Surrogate-model predictions

estimated HSE06 hybrid DFT run on β-SiC, complex of a sulfur atom occupying a carbon lattice site and interstitial hydrogen finished: complex binding energy (isolated defects minus complex) for n-type limit, E_F = E_c = 1.44 eV
estimated r2SCAN meta-GGA run on GaP, fluorine hopping between interstitial positions, charge state +1 finished: migration barrier = 1.45 eV
ML-HSE06 hybrid DFT run on hexagonal GeO2, complex of a carbon atom occupying a germanium lattice site and a nitrogen atom occupying an oxygen lattice site finished: complex binding energy (isolated defects minus complex) for Fermi level at the host's own trapped hole's level = 2 eV
ML-HSE06 hybrid DFT run on alpha-quartz SiO2 (P3221), complex of a lithium atom occupying a silicon lattice site and interstitial vanadium finished: complex binding energy (isolated defects minus complex) for E_F = E_v + E_g/2 = 4.8 eV
ML-estimated HSE06 hybrid DFT run on beta-Ga2O3 (C2/m), complex of a hafnium atom occupying a gallium lattice site and interstitial copper (remark: shallow levels aren't counted) finished: trap level E_t − E_v (+3/+2) = 1.44 eV
ML-HSE06 hybrid DFT run on HfSiO4 (I41/amd), interstitial Cl next to interstitial Cu finished: complex binding energy (isolated defects minus complex) for (Cl_i–Cu_i)⁰ from Cl_i⁻¹ + Cu_i⁺¹ = 1.19 eV
estimated HSE06 hybrid DFT run on cubic Sc2O3 (Ia-3), Si on O's site next to interstitial Li finished: complex binding energy (isolated defects minus complex) for (Si_O–Li_i)⁺⁵ from Si_O⁺⁴ + Li_i⁺¹ = -0.52 eV
ML-predicted r2SCAN meta-GGA run on WC-type TaN, nitrogen-vacancy-assisted migration of nitrogen-site sodium finished: migration barrier = 4.3 eV